Surrogate-model predictions for known or invented materials (not calculations)

According to ML-DFT (r2SCAN), As2 Cd2 La1 O2 Pu1 in P4mm, No. 99 has an electron density-of-states effective mass of 8.7 m0.

According to ML-r2SCAN+rVV10, C₈H₁₆LiNO in P1̄, #2 has an electron density-of-states effective mass of 5.6 m0.

According to ML-DFT (r2SCAN), KBrO2 in Cmcm has an electron density-of-states effective mass of 1.63 m0.

At the ML-DFT (r2SCAN) level, KRb2CaAuBrF11 in Immm shows an electron density-of-states effective mass of 11.9 m0.

At the ML-r2SCAN+rVV10 level, ordered Sn$_{1.5}$Ge$_{1.5}$F$_{8}$ in Cm, No. 8 shows an electron density-of-states effective mass of 2.54 m0.

At the ML-r2SCAN+rVV10 level, Ga1 Rb1 Se2 in C2/c, No. 15 shows an electron density-of-states effective mass of 0.27 m0.

At the ML-DFT (r2SCAN) level, Bi1 Mg2 O6 P1 in Pnma, No. 62 shows an electron density-of-states effective mass of 2.40 m0.

At the ML-DFT (r2SCAN) level, NaRaInF6 in P-31c shows an electron density-of-states effective mass of 0.57 m0.

At the ML-DFT (r2SCAN) level, Ge2 Ni1 Pt1 Zr2 in Pm, No. 6 shows an electron density-of-states effective mass of 1.57 m0.

According to ML-r2SCAN+rVV10, As4 Ba2 In2 Sr1 in C2/m, No. 12 has an electron density-of-states effective mass of 0.42 m0.

According to ML-r2SCAN+rVV10, C$_{10}$H$_{6}$BrN$_{3}$Se in P-1, No. 2 has an electron density-of-states effective mass of 5.5 m0.

At the ML-DFT (r2SCAN) level, Ba12 Bi1 La1 O36 V8 in P2$_{1}$2$_{1}$2$_{1}$, No. 19 shows an electron density-of-states effective mass of 6.5 m0.